Estimated by a model fitted to DFT

Within estimated r²SCAN+rVV10, a film of TaNi2(001) on AgAlS2(110) (remark: this method failed a lab check: work of separation) is found to have a work of separation of 2.3 J/m².